Estimated by a model fitted to DFT

{"compound": "rhombohedral AlLaO3", "space_group": "#167", "system": "complex formed by a substitutional Sc impurity at the La site and an O vacancy defect (ScLa–VO)", "method": "ML-predicted HSE06 hybrid DFT", "remark": "shallow levels aren't counted", "(1+/2+) thermodynamic transition level above the valence band edge [eV]": 3.71}
{"compound": "cubic BAs", "space_group": "#216", "system": "complex formed by a substitutional S impurity at the As site and a Mn interstitial defect (S_As–Mn_i)", "method": "ML-predicted HSE06 hybrid DFT", "remark": "shallow levels aren't counted", "(1-/0) thermodynamic transition level above the valence band edge [eV]": 1.7}
{"compound": "In2O3", "space_group": "Ia-3", "system": "N migration by the interstitial mechanism, bixbyite, charge -1", "method": "surrogate r2SCAN meta-GGA", "migration barrier [eV]": 1.68}
{"compound": "Nb", "space_group": "Im-3m", "system": "Ag migration by the vacancy mechanism, bcc, on Nb's site, paired with a vacancy of Nb", "method": "surrogate r2SCAN meta-GGA", "migration barrier [eV]": 1.06}
{"compound": "diamond cubic Si", "space_group": "Fd-3m", "system": "Ru on Si's site next to interstitial C", "method": "ML-predicted HSE06 hybrid DFT", "binding energy of the complex ((Ru_Si-C_i) (q = 0) formed from Ru_Si (q = 0) + C_i (q = 0), positive means attraction) [eV]": 1.83}
{"compound": "Si2N2O", "space_group": "#36", "system": "vacancy-assisted diffusion of substitutional S on N sites, orthorhombic, charge state +4", "method": "ML-estimated r2SCAN meta-GGA", "migration barrier [eV]": 3.48}
{"compound": "GaAs", "space_group": "F-43m", "system": "Pd migration by the interstitial mechanism, zinc-blende, charge +1", "method": "ML-r2SCAN meta-GGA", "migration barrier [eV]": 0.27}
{"compound": "4H-SiC", "system": "complex formed by a substitutional Al impurity at the Si site and a substitutional F impurity at the C site (AlSi–FC)", "method": "estimated HSE06 hybrid DFT", "binding energy of the complex ((Al_Si-F_C) (q = 0) formed from Al_Si (q = -1) + F_C (q = +1), positive means attraction) [eV]": 1.39}
{"compound": "polar orthorhombic HfO2", "space_group": "#29", "system": "complex formed by a C interstitial defect and a Ni interstitial defect (C_i–Ni_i)", "method": "surrogate HSE06 hybrid DFT", "remark": "shallow levels aren't counted", "(2-/0) thermodynamic transition level above the valence band edge [eV]": 3.76}
{"compound": "aluminum nitride AlN", "system": "vacancy-assisted diffusion of substitutional S on N sites, charge state 0", "method": "ML-predicted r2SCAN meta-GGA", "migration barrier [eV]": 5.16}
{"compound": "α-quartz SiO2", "space_group": "#154", "system": "complex formed by a substitutional Sn impurity at the Si site and a K interstitial defect (Sn_Si–K_i)", "method": "ML-estimated HSE06 hybrid DFT", "binding energy of the complex (Fermi level in the middle of the gap, positive means attraction) [eV]": 0.22}
{"compound": "α-Al2O3", "space_group": "#167", "system": "complex formed by a substitutional Hf impurity at the Al site and a substitutional Sn impurity at the Al site (HfAl–SnAl)", "method": "ML-predicted HSE06 hybrid DFT", "remark": "shallow levels aren't counted", "(2-/1-) thermodynamic transition level above the valence band edge [eV]": 7.46}
{"compound": "aluminum arsenide AlAs", "system": "vacancy-assisted diffusion of substitutional P on As sites, charge state -2", "method": "ML-r2SCAN meta-GGA", "migration barrier [eV]": 2.59}
{"compound": "HfSiO4", "space_group": "#141", "system": "complex formed by a substitutional Zn impurity at the Si site and a Na interstitial defect (Zn_Si–Na_i)", "method": "surrogate HSE06 hybrid DFT", "remark": "shallow levels aren't counted", "(3-/1-) thermodynamic transition level above the valence band edge [eV]": 6.97}
{"compound": "ordered Hf0.5Zr0.5O2", "space_group": "#7", "system": "complex formed by a substitutional Fe impurity at the Zr site and a substitutional W impurity at the Hf site (FeZr–WHf), an ordered alloy", "method": "surrogate HSE06 hybrid DFT", "remark": "shallow levels aren't counted", "(4-/3-) thermodynamic transition level below the conduction band edge [eV]": 0.4}
{"compound": "wurtzite ZnO", "space_group": "P63mc", "system": "Ba on Zn's site next to a vacancy of O", "method": "estimated HSE06 hybrid DFT", "remark": "shallow levels aren't counted", "(0/2+) thermodynamic transition level above the valence band edge [eV]": 1.8}
{"compound": "tin oxide SnO2", "space_group": "#136", "system": "Br_i migration, rutile, charge state +3", "method": "ML-predicted r2SCAN meta-GGA", "migration barrier [eV]": 1.11}
{"compound": "zirconium oxide ZrO2", "space_group": "#137", "system": "Ga_i migration, tetragonal, charge state +1", "method": "ML-r2SCAN meta-GGA", "migration barrier [eV]": 1.65}
{"compound": "titanium oxide TiO2", "space_group": "#136", "system": "vacancy-assisted diffusion of substitutional Cu on Ti sites, rutile, charge state -6", "method": "ML-r2SCAN meta-GGA", "migration barrier [eV]": 1.52}
{"compound": "InGaZnO4", "space_group": "P2/m", "system": "Sn on Zn's site next to interstitial K, an ordered alloy", "method": "ML-predicted HSE06 hybrid DFT", "binding energy of the complex (Fermi level at the conduction band minimum, positive means attraction) [eV]": -0.19}
{"compound": "2H-WSe2", "system": "complex formed by a substitutional Cl impurity at the Se site and a substitutional Mg impurity at the W site (ClSe–MgW)", "method": "surrogate HSE06 hybrid DFT", "binding energy of the complex ((Cl_Se-Mg_W) (q = -1) formed from Cl_Se (q = +1) + Mg_W (q = -2), positive means attraction) [eV]": 1.72}
{"compound": "Si3N4", "space_group": "#176", "system": "I_i migration, β-phase, charge state -1", "method": "estimated r2SCAN meta-GGA", "migration barrier [eV]": 0.13}
{"compound": "zircon-type ZrSiO4", "system": "complex formed by a substitutional F impurity at the O site and a substitutional Ga impurity at the Zr site (FO–GaZr)", "method": "ML-predicted HSE06 hybrid DFT", "binding energy of the complex (neutral pair from neutral constituents, positive means attraction) [eV]": 5.93}
{"compound": "zinc selenide ZnSe", "system": "complex formed by a substitutional C impurity at the Se site and a substitutional F impurity at the Se site (CSe–FSe)", "method": "ML-HSE06 hybrid DFT", "remark": "shallow levels aren't counted", "(0/1+) thermodynamic transition level above the valence band edge [eV]": 0.31}